Learned estimates of DFT results for possibly hypothetical materials (not simulated directly):

Formula, Method, Interface energy per unit area [J m-2]
HfGa2/6H-SiC (000-1) metal-semiconductor junction, ML-DFT (r2SCAN), 1.81